| formula | symmetry | functional | bulk modulus [GPa] |
|---|---|---|---|
| AgMg$_{4}$O$_{16}$Ti$_{5}$ | P1, #1 | ML-DFT-r2SCAN | 151 |
| Mg2SnSiSb4 | C2221 | ML-DFT-r2SCAN | 42.8 |
| Co3Ni13 | Amm2 | ML-r2SCAN+rVV10 | 229 |
| ZrPtAl3 | I4mm | ML-DFT-r2SCAN | 134 |
| AuSrTe$_{3}$Y | P2$_{1}$, #4 | ML-r2SCAN+rVV10 | 40.6 |
| Al$_{15}$Fe$_{8}$Ni$_{12}$ | R$\bar{3}$, #148 | ML-DFT-r2SCAN | 154 |
| BeH$_{4}$Rb$_{2}$ | Pnma, #62 | ML-DFT-r2SCAN | 16.9 |
| As$_{4}$Hf$_{5}$ | P6$_{3}$/mcm, #193 | ML-DFT-r2SCAN | 142 |